Estimated by a model fitted to DFT

* Pm-3m YAg(110) on Pna21 CdP2(010): estimated r²SCAN+rVV10 (remark: this method failed a lab check: work of separation) W_sep 1.71 J m⁻²
* AlP(111)A (F-43m)/Tm2O2S(0001) (P-3m1): estimated r²SCAN+rVV10 W_sep 1.96 J m⁻²
* P6/mmm NdGa2(10-11) on I41/amd TbPO4(110): estimated r²SCAN+rVV10 (remark: this method failed a lab check: work of separation) W_sep 1.02 J m⁻²
* YbSi2(11-20) (P6/mmm)/Li2S(111) (Fm-3m): estimated r²SCAN+rVV10 (remark: this method failed a lab check: work of separation) W_sep 0.87 J m⁻²
* SrO(100) (Fm-3m)/Cu2WS4(001) (I-42m): estimated r²SCAN+rVV10 W_sep 0.36 J m⁻²
* TaSb2(001) (C2/m)/CoSi(110) (P2_13): estimated r²SCAN+rVV10 W_sep 3.02 J m⁻²
* Hf(0001) (P6_3/mmc)/ScRh3(111) (Pm-3m): estimated r²SCAN+rVV10 W_sep 5.12 J m⁻²
* P4/nmm ZrSiSe(001) on Fm-3m PbS(100): estimated r²SCAN+rVV10 (remark: this method failed a lab check: work of separation) W_sep 0.34 J m⁻²
* Immm V3B4(001) on Pnma TcP3(100): estimated r²SCAN+rVV10 (remark: this method failed a lab check: work of separation) W_sep 3.35 J m⁻²
* PrHg(111) (Pm-3m)/Pa(101) (I4/mmm): estimated r²SCAN+rVV10 W_sep 2.43 J m⁻²
* Bi(0001) on BaO(001) (rock salt structure): estimated r²SCAN+rVV10 (remark: this method failed a lab check: a work of adhesion's change between two substrates) W_sep 0.39 J m⁻²
* HfSiO4(110) (I4_1/amd)/TbPO4(110) (I4_1/amd): estimated r²SCAN+rVV10 W_sep 1.52 J m⁻²
* Cd(0001)/PdCoO2(01−12): estimated r²SCAN+rVV10 (remark: this method has passed no lab check, and failed one on pairs that react) W_sep 1.28 J m⁻²
* P6/mmm LaCu2(10-10) on R-3m Sb(0001): estimated r²SCAN+rVV10 W_sep 1.66 J m⁻²
* TaSi2(0001) (P6_422)/ZnO2H2(010) (P2_12_12_1): estimated r²SCAN+rVV10 (remark: this method failed a lab check: work of separation) W_sep 1.75 J m⁻²
* Nb3Pt(110) (Pm-3n)/LaOF(100) (P4/nmm): estimated r²SCAN+rVV10 (remark: this method failed a lab check: work of separation) W_sep 1.92 J m⁻²
* Pm-3m Ca3SnO(110) on Fm-3m KH(110): estimated r²SCAN+rVV10 W_sep 0.74 J m⁻²
* Fm-3m YH2(111) on I4/mmm Mn2Au(001): estimated r²SCAN+rVV10 W_sep 1.98 J m⁻²
* P63/mmc TiSe(10-10) on Fm-3m CoSi2(111): estimated r²SCAN+rVV10 W_sep 1.39 J m⁻²
* BP(110) (F-43m)/Ca3SiO(100) (Pnma): estimated r²SCAN+rVV10 W_sep 1.21 J m⁻²
* LiTa3O8(110) (C2/c)/Ca2Ta2O7(110) (Fd-3m): estimated r²SCAN+rVV10 W_sep 0.64 J m⁻²
* KLaO2(10-14) (R-3m)/Sr2TiO4(001) (I4/mmm): estimated r²SCAN+rVV10 W_sep 1.51 J m⁻²
* P63/mmc Os(0001) on P63/mmc Ti2AlC(0001): estimated r²SCAN+rVV10 W_sep 5.73 J m⁻²
* PrHg(100) (Pm-3m)/LuMg(110) (Pm-3m): estimated r²SCAN+rVV10 W_sep 2.04 J m⁻²
* Ir2P(111) (Fm-3m)/NaH(100) (Fm-3m): estimated r²SCAN+rVV10 (remark: this method failed a lab check: work of separation) W_sep 1.75 J m⁻²
* CdS(11-20) (P6_3mc)/MgTe2(100) (Pa-3): estimated r²SCAN+rVV10 W_sep 0.91 J m⁻²
* Zr(0001)/B-terminated AlB2(0001): estimated r²SCAN+rVV10 (remark: this method has passed no lab check, and failed one on pairs that react) W_sep 5.23 J m⁻²
* P6/mmm HfB2(10-11) on Pmmn TaNi3(100): estimated r²SCAN+rVV10 W_sep 4.38 J m⁻²
* Hf5Si3(10-10) (P6_3/mcm)/Be(0001) (P6_3/mmc): estimated r²SCAN+rVV10 W_sep 3.51 J m⁻²
* Nd(0001) (P6_3/mmc)/NdZn(111) (Pm-3m): estimated r²SCAN+rVV10 W_sep 2.08 J m⁻²
* TaNi2(112) (I4/mmm)/HfSiO4(110) (I4_1/amd): estimated r²SCAN+rVV10 (remark: this method failed a lab check: work of separation) W_sep 1.29 J m⁻²
* CuInS2(103) (I-42d)/CuGaSe2(103) (I-42d): estimated r²SCAN+rVV10 W_sep 1.47 J m⁻²